At the ML-r2SCAN level, Nd₇Gd₇H₂₀C₁₄O₂₆(001) surface (space group Pnma) shows a surface energy γ of 0.6 J m⁻².
According to ML-HSE06, SnSiS₄ (space group I222) has a heat of formation of -0.5 eV/atom.
At the ML-r²SCAN+rVV10 level, PdCs₂H₄(101) surface (space group P4₂/mnm) (from the bulk band edges) shows a valence band maximum below the vacuum level of 4.2 eV.
According to ML-r²SCAN+rVV10, amorphous As–Sb–Se (24 at.% As, 39 at.% Sb and 37 at.% Se) (remark: a learned potential made the glass) has a formation energy per atom (E_form) of 0.0 eV/atom.
According to ML-r2SCAN, amorphous Ge–Si–Sb–Se (32 at.% Ge, 52 at.% Si, 5 at.% Sb and 11 at.% Se) (remark: a learned potential made the glass) has a static dielectric constant of 17.
According to ML-r²SCAN+rVV10, Sn₂CuTeS₃ (space group R-3m) (remark: without LO-TO splitting) has a highest phonon wavenumber at q = 0 (without LO–TO splitting) of 308 cm^-1.
According to ML-r²SCAN+rVV10 with HSE06 band edges, Ti₃Al(0001) [P6₃/mmc]/Al₄C₃(0001) [R-3m] (remark: this method failed a lab check) has a Schottky barrier to the conduction band of 0.6 eV.
According to ML-HSE06, CaNi(SO4)2 (space group C2/m) has a high-frequency dielectric constant ε∞ of 2.7.